Estimates, from a fitted model

For each compound: ML-estimated band gap [eV]; ML-estimated Debye temperature Θ_D [K]; ML-estimated formation enthalpy per atom [eV/at.]; ML-estimated melting point [K]; ML-estimated Young's modulus [gigapascals]
Eu$_{2}$GeO$_{4}$ 2.3 332 -2.9 1800 100
CsBa$_{0.06}$DyZn$_{0.94}$S$_{3}$ 3.2 218 -1.8 1600 49
C$_{0.98}$Sb$_{0.02}$ 3.1 1301 0.09 2100 505
Os$_{2}$Cd$_{2}$S$_{7}$ 0.67 267 -0.46 1200 90
H$_{1.5}$Cl$_{0.5}$ 8.8 174 -0.16 110 6.8
In5C3N [P63/mmc] 0.9 308 0.38 1100 130
WO1.9Se0.1 1.0 411 -2.0 2000 240
ZnBaGe$_{2}$O$_{6}$ 4.3 373 -2.3 1500 100